Estimates from a network trained on simulations for materials that may not exist (not calculations).

Compound; Symmetry; Case; Theory; Energy of formation [eV]
PbLaRhTiO6; R3; neutral O vacancy defect (Vac_O), O-rich; ML-r2SCAN meta-GGA; 3.79
Cu3Se2; R32; neutral Se vacancy defect (Vac_Se), Se-rich; ML-r2SCAN meta-GGA; 2.06
H2Se4O9; P-1; neutral O vacancy defect (Vac_O), O-rich; ML-r2SCAN meta-GGA; 1.63
Cu2ZnSiTe2Se2; C2; neutral Se vacancy, Se-rich; ML-r2SCAN meta-GGA; 2.69
Al6SnPt6W3; Cmcm; neutral Al vacancy defect (Vac_Al), Al-rich; ML-r2SCAN meta-GGA; 2.50
Y4NiZn3; P4/mmm; neutral Ni vacancy defect (Vac_Ni), Ni-rich; ML-r2SCAN meta-GGA; 1.05
Zn12GeSi5O24; P1; neutral Si vacancy defect (Vac_Si), Si-rich; ML-r2SCAN meta-GGA; 13.41
Sr5CaO6; C2/m; neutral O vacancy, O-rich; ML-r2SCAN meta-GGA; 6.95
SnSe; Pnma; neutral Sn vacancy defect (Vac_Sn), Sn-rich; ML-r2SCAN meta-GGA; 1.78
Ag2SiSe3; P21/c; neutral Se vacancy defect (Vac_Se), Se-rich; ML-r2SCAN meta-GGA; 1.71
Cs5Ge3; P-4b2; neutral Ge vacancy, Ge-rich; ML-r2SCAN meta-GGA; 0.71
Cu2ZrO4; I41/amd; neutral O vacancy, O-rich; ML-r2SCAN meta-GGA; 2.91
BaCu2Se2; P-1; neutral Cu vacancy defect (Vac_Cu), Cu-rich; ML-r2SCAN meta-GGA; -0.25
Hf3Sc2Mn3C4N4; Cmmm; neutral C vacancy defect (Vac_C), C-rich; ML-r2SCAN meta-GGA; 0.79
SrPtSn2; Cmcm; neutral Pt vacancy, Pt-rich; ML-r2SCAN meta-GGA; 2.15
Ba2Mn11SnSb8O34; C2/c; neutral O vacancy defect (Vac_O), O-rich; ML-r2SCAN meta-GGA; 2.71
KBa3Na3SrMn16As16; P4/mmm; neutral As vacancy, As-rich; ML-r2SCAN meta-GGA; 2.74
AgInAl4Te8; C2; neutral Te vacancy defect (Vac_Te), Te-rich; ML-HSE06 hybrid DFT; 1.83
TlTaO4; P2/c; neutral Tl vacancy defect (Vac_Tl), Tl-rich; ML-r2SCAN meta-GGA; 6.04
wolframite InNbO4; -; neutral O vacancy defect (Vac_O), O-rich; ML-r2SCAN+rVV10; 4.94
CaTl16O44; R-3; neutral O vacancy, O-rich; ML-r2SCAN meta-GGA; -0.20
Li16Zn8Al16Se37Te2; P1; neutral Zn vacancy defect (Vac_Zn), Zn-rich; ML-r2SCAN meta-GGA; 1.12
CuGePSe3; I-42d; neutral Cu vacancy, Cu-rich; ML-r2SCAN meta-GGA; 0.29
C9H7ClO2; P21/c; neutral O vacancy defect (Vac_O), O-rich; ML-r2SCAN meta-GGA; 2.64
CaW6O12; R-3; neutral O vacancy defect (Vac_O), O-rich; ML-r2SCAN meta-GGA; 5.13
Sr3Al3Ge2TaO14; P321; neutral O vacancy, O-rich; ML-r2SCAN meta-GGA; 4.12
Sr3Zn3Ru2O12; I-4; neutral O vacancy defect (Vac_O), O-rich; ML-r2SCAN meta-GGA; 0.65
Th3BiO7; Cmcm; neutral O vacancy defect (Vac_O), O-rich; ML-r2SCAN meta-GGA; 4.50
CsRbKI3; P21/m; neutral K vacancy defect (Vac_K), K-rich; ML-r2SCAN+rVV10; 4.42
V2TeO8; Cm; neutral Te vacancy defect (Va_Te), Te-rich; ML-r2SCAN meta-GGA; 8.54
Sr8Pt5; Amm2; neutral Sr vacancy defect (Vac_Sr), Sr-rich; ML-r2SCAN meta-GGA; 1.59
BaMg3Cu2HgSe3O4; P-1; neutral Cu vacancy defect (Vac_Cu), Cu-rich; ML-r2SCAN+rVV10; 1.17